# Surrogate-model predictions (not simulated directly)

- La2PtAu3Fe4 (space group P-4m2): ML-r²SCAN ωp,min 2.16 eV